A fitted model's guesses (not first-principles results).

## AlP3O9 (space group P21/c)
ML-DFT-r2SCAN results
remark: without LO-TO splitting
highest Γ-point phonon frequency: 1359 cm^-1

## Al3Mg2CaP3O15 (space group #2)
ML-DFT-r2SCAN results
remark: without LO-TO splitting
highest Γ-point phonon frequency: 1153 cm^-1

## YTiC2 (space group R-3m)
ML-DFT-r2SCAN results
remark: without LO-TO splitting
highest Γ-point phonon frequency: 757 cm^-1

## cadmium manganese chromium sulfide Cd2Mn3CrS8 (space group #12)
ML-DFT-r2SCAN results
remark: without LO-TO splitting
highest Γ-point phonon frequency: 349 cm^-1

## magnesium cadmium iron oxide MgCdFe4O8 (space group #216)
ML-r2SCAN+U results
remark: without LO-TO splitting
highest Γ-point phonon frequency: 669 cm^-1

## Al2SnTeAuO9 (space group #42)
ML-r2SCAN+rVV10 results
remark: without LO-TO splitting
highest Γ-point phonon frequency: 798 cm^-1

## AgPSe2 (space group #19)
ML-r2SCAN+rVV10 results
remark: without LO-TO splitting
highest Γ-point phonon frequency: 429 cm^-1

## calcium gallium hydride CaGaH5 (space group #4)
ML-DFT-r2SCAN results
remark: without LO-TO splitting
highest Γ-point phonon frequency: 1912 cm^-1

## SrBaC2O6 (space group #82)
ML-DFT-r2SCAN results
remark: without LO-TO splitting
highest Γ-point phonon frequency: 1448 cm^-1

## CdMg2O2F2 (space group #139)
ML-DFT-r2SCAN results
remark: without LO-TO splitting
highest Γ-point phonon frequency: 584 cm^-1

## barium gold gallium sulfide BaAu3GaS4 (space group #2)
ML-r2SCAN+rVV10 results
remark: without LO-TO splitting
highest Γ-point phonon frequency: 385 cm^-1

## Yb3K6Cl7O4 (space group #129)
ML-r2SCAN+rVV10 results
remark: without LO-TO splitting
highest Γ-point phonon frequency: 604 cm^-1

## BeSiHgAs2P (space group I212121)
ML-DFT-r2SCAN results
remark: without LO-TO splitting
highest Γ-point phonon frequency: 556 cm^-1

## Ce2SF4 (space group #166)
ML-r2SCAN+U results
remark: without LO-TO splitting
highest Γ-point phonon frequency: 396 cm^-1

## SrRuAs2O8 (space group #147)
ML-DFT-r2SCAN results
remark: without LO-TO splitting
highest Γ-point phonon frequency: 918 cm^-1

## Cu2SiSe3 (space group #9)
ML-r2SCAN+rVV10 results
remark: without LO-TO splitting
highest Γ-point phonon frequency: 437 cm^-1

## strontium tungsten oxide Sr7W4O19 (space group #12)
ML-r2SCANh results
remark: without LO-TO splitting
highest Γ-point phonon frequency: 913 cm^-1

## Bi8FeGa7CaBa7O32 (space group #121)
ML-DFT-r2SCAN results
remark: without LO-TO splitting
highest Γ-point phonon frequency: 727 cm^-1

## La4O4Se2S (space group #38)
ML-DFT-r2SCAN results
remark: without LO-TO splitting
highest Γ-point phonon frequency: 466 cm^-1

## Te2InSnP (space group #11)
ML-r2SCAN+rVV10 results
remark: without LO-TO splitting
highest Γ-point phonon frequency: 337 cm^-1

## CuPb(SO4)3 (space group R3c)
ML-DFT-r2SCAN results
remark: without LO-TO splitting
highest Γ-point phonon frequency: 1302 cm^-1

## CsScSe2O6 (space group #194)
ML-DFT-r2SCAN results
remark: without LO-TO splitting
highest Γ-point phonon frequency: 908 cm^-1

## SnFeTlGe3O11 (space group #149)
ML-r2SCAN+U results
remark: without LO-TO splitting
highest Γ-point phonon frequency: 819 cm^-1

## barium calcium copper fluoride BaCa2CuF8 (space group #2)
ML-DFT-r2SCAN results
remark: without LO-TO splitting
highest Γ-point phonon frequency: 490 cm^-1